ML-r2SCAN predicts that Mg4NbZnCd3Pd3 [Cm] has a formation energy of -0.32 eV per atom. ML-r2SCAN+rVV10 predicts that ML WSSe (Se side down) on an Ag(100) electrode has a unrelaxed work of separation of 0.66 J/m². an ML model of the study of adsorption in HSE06+D4 (starting from r2SCAN's structures) gives the (110) surface of GeSi [F-43m] an adsorption energy of O by HSE06+D4 of -0.65 eV. ML-r2SCAN+rVV10 with HSE06 band edges gives Pt$_2$Si(112) [I4/mmm] deposited on GaSb(110) [F$\bar{4}$3m] (remark: this method failed a lab check) an electron barrier of 0.37 eV. ML-r2SCAN+rVV10 with HSE06 band edges predicts that Mg(10$\bar{1}$1) [P6$_3$/mmc] deposited on Ba$_2$TiSi$_2$O$_8$(110) [P4bm] (remark: this method failed a lab check) has an electron barrier of 0.90 eV. ML-PBEsol gives a (102)-oriented Ca$_3$PdAg surface [P2$_1$/c] a work function of 2.91 eV. ML-r2SCAN on a learned potential's paths gives Ho$_{\mathrm{i}}$ diffusion in YHo$_2$ScO$_6$ [Cmm2] (ion charge: 3, path: the easiest) a migration barrier of 1.46 eV. ML-r2SCAN predicts that Ir at infinite dilution in Ti [Im$\bar{3}$m] has a heat of solution from its element of -2.08 eV. ML-r2SCAN+rVV10 with HSE06 band edges predicts that Ia-3 Y2O3(110) on R-3c InF3(0001) has a valence offset (film less substrate) of 3.24 eV. ML-HSE06 + SOC predicts that Al$_{0.125}$Ga$_{0.875}$As$_{0.4375}$Sb$_{0.5625}$/In$_{0.25}$Al$_{0.375}$Ga$_{0.375}$Sb (substrate: GaSb(001)) (remark: this method failed a lab check) has an electron barrier from the first layer into the second of 0.60 eV. ML-r2SCAN with HSE06 band edges gives aluminum replacing lead (Al$_{\mathrm{Pb}}$) in Tl$_2$PbMo$_2$O$_8$ [R$\bar{3}$m] (remark: further charges may be stable) a transition level above valence band (0/-1) of 3.77 eV. ML-r2SCAN+rVV10 with HSE06 band edges gives La$_{10}$Si$_8$O$_3$(10$\bar{1}$0) [P6/mmm] deposited on AgScSe$_2$(10$\bar{1}$2) [P$\bar{3}$m1] (remark: this method failed a lab check) an electron barrier of 0.31 eV.